{"compound": "EuMgSbF", "space_group": "P4/nmm", "method": "ML-r2SCAN meta-GGA", "universal anisotropy index": 0.37}
{"compound": "NbSi", "space_group": "Cmcm", "method": "ML-r2SCAN meta-GGA", "universal anisotropy index": 0.55}